# Neural-network predictions for materials that may not exist (not simulated directly)

With ML-r2SCAN with HSE06 band edges, we obtain for InAlAs2(110) contacted by YIn3 (remark: this method failed a lab check) an E_c − E_F at the interface of 0.4 eV.
Calculations on K2Sr14Cu7Ni3F50 (R-3) with ML-r2SCAN and HSE06 yield a static dielectric constant ε_0 of 9.
With ML-HSE06 + spin-orbit coupling, we obtain for the InP0.4375Sb0.5625/In0.875Al0.125As heterojunction, coherently strained to (001)-oriented InAs0.5625Sb0.4375 (remark: this method failed a lab check) a valence band step from In0.875Al0.125As to InP0.4375Sb0.5625 of 0.1 eV.
With ML-DFT-r2SCAN, we obtain for the (22-1) facet of Dy4B4O11F2 (C2/c) (from the bulk band edges) (remark: 4f levels left out) an ionisation energy of 7.3 eV.
With ML-DFT-r2SCAN, we obtain for a Tc3Y/amorphous ZrO2 stack (remark: a learned potential made the glass) an unrelaxed work of separation of 3.6 J m⁻².
Calculations on Ag in dilute solid solution in fcc gold with ML-DFT-r2SCAN yield an impurity solution energy relative to its pure element of -0.2 eV.
Calculations on the La-Y-Sc-Ru compound LaY7Sc4Ru12 (P4mm) with ML-DFT-r2SCAN yield a Drude plasma energy ħΩ_p of 5.5 eV.
Calculations on the (100) facet of Ag2HgSnSe4 (silver mercury tin selenide) (I-4) with ML-RPBE yield a N adsorption energy (RPBE) of 2.2 eV.